Estimated by a model fitted to DFT

Calculations on orthorhombic YGe(010) covered by hexagonal Zr3Al3C5(0001) with estimated r2SCAN+rVV10 yield a work of separation W_sep of 2.29 J/m^2.

With estimated r2SCAN+rVV10, we obtain for columbite-type CaNb2O6(100) covered by antifluorite Na2Te(111) a work of separation W_sep of 1.14 J/m^2.

With estimated r2SCAN+rVV10, we obtain for PbFCl-type NdSF(001) covered by anti-ThCr2Si2-type La2BiO2(101) (remark: this method failed a lab check: work of separation) a work of separation W_sep of 1.06 J/m^2.

With estimated r2SCAN+rVV10, we obtain for Pmn21 WTe2(001) on Fm-3m Al(100) a work of separation W_sep of 0.43 J/m^2.

With estimated r2SCAN+rVV10, we obtain for Fm-3m VH2(111) on P63/mmc ZrNi3(0001) a work of separation W_sep of 3.16 J/m^2.

With estimated r2SCAN+rVV10, we obtain for CuZn(110) bonded to litharge-type PbO(001) (remark: this method failed a lab check: a work of adhesion's change between two substrates) a work of separation W_sep of 0.53 J/m^2.

Calculations on Fm-3m ThN(100) on R-3 BaSnF6(10-10) with estimated r2SCAN+rVV10 (remark: this method failed a lab check: work of separation) yield a work of separation W_sep of 2.54 J/m^2.

Calculations on P63/mmc Nb2GaC(0001) on P3121 GeO2(10-10) with estimated r2SCAN+rVV10 (remark: this method failed a lab check: work of separation) yield a work of separation W_sep of 3.84 J/m^2.

With estimated r2SCAN+rVV10, we obtain for Hf(0001) bonded to Si3N4(0001) (α-silicon nitride type) (remark: this method failed its lab check) a work of separation W_sep of 3.4 J/m^2.

With estimated r2SCAN+rVV10, we obtain for Pnma PdSi(101) on P63/mcm Hf5Ge3(0001) a work of separation W_sep of 3.28 J/m^2.

With estimated r2SCAN+rVV10, we obtain for CrB-type NiB(110) covered by tetragonal MoO2(001) a work of separation W_sep of 1.92 J/m^2.

With estimated r2SCAN+rVV10, we obtain for face-centered cubic Pb(100) covered by cubic Laves phase YNi2(100) a work of separation W_sep of 2.13 J/m^2.

With estimated r2SCAN+rVV10, we obtain for P-31m Ta2N(0001) on Fddd RuAl2(001) (remark: this method failed a lab check: work of separation) a work of separation W_sep of 4.41 J/m^2.

Calculations on loellingite FeAs2(010) covered by 4H SiC(10-10) with estimated r2SCAN+rVV10 yield a work of separation W_sep of 2.42 J/m^2.

With estimated r2SCAN+rVV10, we obtain for hexagonal TiB2(10-12) covered by orthorhombic Mo2C(111) a work of separation W_sep of 4.93 J/m^2.

With estimated r2SCAN+rVV10, we obtain for Co(0001) bonded to antifluorite-type Li2O(110) (remark: this method failed a lab check: a work of adhesion's change between two substrates) a work of separation W_sep of 1.31 J/m^2.

With estimated r2SCAN+rVV10, we obtain for tetragonal Ca4Sb2O(001) covered by rhombohedral AgInO2(01-12) a work of separation W_sep of 1.07 J/m^2.

With estimated r2SCAN+rVV10, we obtain for I4/mcm Ni2B(110) on Fm-3m ZrO2(111) (remark: this method failed a lab check: work of separation) a work of separation W_sep of 1.65 J/m^2.

Calculations on tetragonal Pd4Se(110) covered by orthorhombic V6Si5(011) with estimated r2SCAN+rVV10 yield a work of separation W_sep of 4.04 J/m^2.

Calculations on Fm-3m HfB12(111) on Fm-3m SrO(100) with estimated r2SCAN+rVV10 (remark: this method failed a lab check: work of separation) yield a work of separation W_sep of 1.26 J/m^2.

Calculations on Ir(001) on BaO-ended BaTiO3(001) (cubic perovskite structure) with estimated r2SCAN+rVV10 (remark: this method failed a lab check: a work of adhesion's change between two substrates) yield a work of separation W_sep of 1.05 J/m^2.

Calculations on orthorhombic SrZnO2(100) covered by CrB-type TaB(010) with estimated r2SCAN+rVV10 (remark: this method failed a lab check: work of separation) yield a work of separation W_sep of 2.22 J/m^2.

Calculations on Pm-3m FeNi3(110) on F-43m LiAlGe(110) with estimated r2SCAN+rVV10 (remark: this method failed a lab check: work of separation) yield a work of separation W_sep of 3.32 J/m^2.

Calculations on orthorhombic perovskite YScO3(100) covered by cubic MgAu(110) with estimated r2SCAN+rVV10 (remark: this method failed a lab check: work of separation) yield a work of separation W_sep of 1.34 J/m^2.